Predictions of a model fitted to DFT for materials that may not exist:

With ML-DFT-r2SCAN, we obtain for H7 Mg2 Nd1 in P41212 an electron mass (in the ab plane) of 1.5 m_e. With ML-r²SCAN+U, we obtain for O6 Pa1 Pt1 Sc1 in P-31c an electron mass (in the ab plane) of 4 m_e. Calculations on Cl1 Cs1 O3 S1 in P-3m1 with ML-DFT-r2SCAN yield an electron mass (in the ab plane) of 1.2 m_e. With ML-DFT-r2SCAN, we obtain for F12 Rb2 Sc3 Tl1 in R-3m an electron mass (in the ab plane) of 4 m_e. With ML-r²SCAN+U, we obtain for Co4 O8 Ra1 in R-3m an electron mass (in the ab plane) of 5 m_e. With ML-r²SCAN+rVV10, we obtain for ordered Na0.25K0.75F in I-42m an electron mass (in the ab plane) of 0.6 m_e. Calculations on Ca2 H8 Lu1 Na1 in P-3m1 with ML-DFT-r2SCAN yield an electron mass (in the ab plane) of 0.7 m_e. With ML-DFT-r2SCAN, we obtain for Ba2 F2 Mn1 Te2 in P-4m2 an electron mass (in the ab plane) of 0.6 m_e.